Formula  Symmetry  System  Theory  Remark  Result
melt-quenched amorphous 47.7Al2O3-20.7La2O3-11.7Sc2O3-19.8SiO2 (mol%)  -  -  an ML model of a learned potential  -  volumetric mass density 3.9 g/cm^3
amorphous Al89Ta11 oxide  -  -  ML-DFT-r2SCAN  a learned potential made the glass  predicted Eg including tail states 4.0 eV
P3121 BiPO4(0001) on P63/mmc SrAgP(10-10)  -  -  ML-r²SCAN+rVV10 with HSE06 band edges  -  valence band lineup (film measured from the substrate) -3.7 eV
single-layer PbI2 supported on PtTe  -  -  ML-r²SCAN+rVV10 with HSE06 band edges  this method failed a lab check  Schottky barrier to the conduction band 0.6 eV
monolayer MoSSe (Se side down) on Fe(110)  -  -  ML-r²SCAN+rVV10 with HSE06 band edges  this method failed a lab check  Schottky barrier to the conduction band 0.9 eV
(0001)-oriented rhombohedral Sc2NbWC3H surface  No. 166  -  ML-DFT-r2SCAN  -  surface energy per unit area 1.4 J m⁻²
tetragonal CsAuBr2F  No. 139  -  ML-DFT-HSE06  -  predicted band gap Eg 0.8 eV
Ca3In5  Cmcm  In and Ca on each other's sites, charge: 0  ML-DFT-r2SCAN  -  close anti-site pair energy 1.8 eV
amorphous As21Ge9Se47Te23  -  -  ML-r²SCAN with HSE06's shift  a learned potential made the glass; this method failed a lab check  predicted Tauc gap 1.2 eV
orthorhombic V2Mo2O11  No. 59  -  ML-DFT-r2SCAN  -  hole eff. mass 2.9 m₀
Li2AlFe7Si3O16  R3  -  ML-r²SCAN+U and HSE06  -  electronic contribution to the dielectric constant 3.7
(1 1 0)-oriented tetragonal Mg11Bi10 surface  No. 139  -  ML-r²SCAN+rVV10  -  work function 4.1 eV
ZnSe2 (110)/MgTe (10-10)  -  -  ML-r²SCAN+rVV10 with HSE06 band edges  -  valence band lineup (film measured from the substrate) 0.5 eV
monoclinic Zr2Al2Cu5PS12  No. 15  -  ML-DFT-r2SCAN  -  bulk elastic modulus 71 GPa
triclinic La6Np2RhCl18  No. 2  -  ML-DFT-HSE06  -  predicted band gap Eg 0.9 eV
orthorhombic RbSiON  No. 46  -  ML-DFT-HSE06  -  formation enthalpy -1.7 eV atom⁻¹